# Learned estimates of DFT results for materials that may not exist (not simulated directly)

We ran ML-HSE06 on antisite nitrogen on the boron sublattice in CoB7N8 (Cm) (remark: further charges may be stable) and found that its transition level below conduction band (0/-1) is 0.75 eV.